* TiNb2SiB8 (P6/mmm), (0001) surface: ML-RPBE adsorption energy of atomic oxygen at the GGA-RPBE level -0.56 eV
* KZnF3(100) [Pm-3m] on top of Mg3P2(110) [Ia-3]: ML-r2SCAN+rVV10 with HSE06 band edges valence band offset Ev(film) − Ev(substrate) -3.91 eV
* Pt with S in solid solution (750 K): ML-r2SCAN meta-GGA grain boundary segregation free energy -1.17 eV
* Pd with Se in solid solution (700 K): ML-r2SCAN meta-GGA grain boundary segregation free energy -0.71 eV
* ScAgMo2O8 (C2/m), (1 1 0) slab: ML-r2SCAN meta-GGA surface energy 0.45 J m⁻²
* ScCuOSe (P4/nmm): ML-r2SCAN meta-GGA shear modulus 39.6 GPa
* 87Ga2O3–13Al2O3 glass (mol%): an ML model of a learned potential specific mass 4.13 g/cm³
* Pd5InP (P4/mmm), (102) surface: ML-r2SCAN meta-GGA work function Φ 4.60 eV
* Si0.81Mg0.07Sc0.07Al0.05O0.994N0.584 glass: ML-r2SCAN meta-GGA (remark: a learned potential made the glass) predicted gap with tail states 3.17 eV
* Na3Au(S2O3)2·2H2O (P21/c): ML-r2SCAN meta-GGA average electron effective mass 3.8 m_e
* Sn10Ga9Te54S27 glass: ML-r2SCAN with HSE06's shift (remark: a learned potential made the glass; this method failed a lab check) predicted Tauc-plot optical bandgap 0.53 eV
* Mg2Ru3O8 (P63mc), sulfur at the oxygen position: ML-HSE06 hybrid DFT (remark: further charges may be stable) E(+1/0) - E_VBM 0.52 eV
* Ag2BeSnS4 (I-4), at 300 K: ML-r2SCAN meta-GGA isotopically pure κph 0.95 W m-1 K-1
* Mg3Ir5B2 (P4/mbm), (1 1 0) slab: ML-r2SCAN meta-GGA work function Φ 4.19 eV
* NiIrS4 (P21/c): ML-r2SCAN meta-GGA predicted band-gap energy 0.00 eV
* amorphous Zr52Sn48 oxide: ML-r2SCAN+rVV10 (remark: a learned potential made the glass) elastic modulus (E) 132 GPa
* a-Y2Sc2O7 on 4H-SiC: ML-r2SCAN with hybrid band edges (remark: a learned potential made the glass; this method failed a lab check) ΔEc (insulator relative to the semiconductor) 0.40 eV
* Y2Cu9Zn8 (R-3m): ML-r2SCAN meta-GGA ΔHf -0.23 eV per atom
* a-Be0.9Lu0.1O0.64N0.27 on 4H-SiC: ML-r2SCAN with hybrid band edges (remark: a learned potential made the glass; this method failed a lab check) ΔEc (insulator relative to the semiconductor) 1.29 eV
* Hf4Mn2Ag2Pd3 (P-3m1): ML-r2SCAN meta-GGA predicted band-gap energy 0.00 eV
* AlZr2TaO8 (P2): ML-r2SCAN meta-GGA K0 202 GPa
* Ni2Rh3Pt3 (Pmmm): ML-r2SCAN meta-GGA ΔHf -0.05 eV per atom
* film of PbTiO3(100) [P4mm] on SnO2(100) [P42/mnm]: ML-r2SCAN+rVV10 (remark: this method failed a lab check) work of interfacial separation 1.39 J m⁻²
* Zr(0001) on LiAlO2(100) (γ-LiAlO2 structure): ML-r2SCAN+rVV10 (remark: this method failed a lab check) work of separation (WoS) 1.21 J m⁻²
* film of RuO2(101) [P42/mnm] on Co(0001) [P63/mmc]: ML-r2SCAN+rVV10 (remark: this method failed a lab check) work of interfacial separation 3.03 J m⁻²
* Y20Ge2Te11As7 (P-1): ML-r2SCAN+rVV10 free-carrier plasma frequency 2.79 eV
* Ag2ZnCoS3 (Pm), neutral sulfur-site vacancy, S-rich: ML-r2SCAN meta-GGA E_f 2.09 eV
* P (Cmce), dilute Al solute on P's site: ML-r2SCAN+rVV10 solution energy E_sol (elemental solute reference) 0.33 eV
* amorphous Sc0.9Nd0.1O0.91N0.39 on GaP: ML-r2SCAN with hybrid band edges (remark: a learned potential made the glass; this method failed a lab check; 4f levels left out) ΔEc (insulator relative to the semiconductor) 0.84 eV
* Fm-3m SnTe(100) on P21/c La2SiO5(010): ML-r2SCAN+rVV10 with HSE06 band edges valence band offset Ev(film) − Ev(substrate) 3.65 eV
* RbBiSe2 (R-3m), (10-11) slab, from the bulk band edges: ML-HSE06 hybrid DFT valence band maximum below the vacuum level 4.57 eV
* film of PtCoO2(0001) [R-3m] on ZnSiO3(110) [C2/c]: ML-r2SCAN+rVV10 (remark: this method failed a lab check) work of interfacial separation 2.49 J m⁻²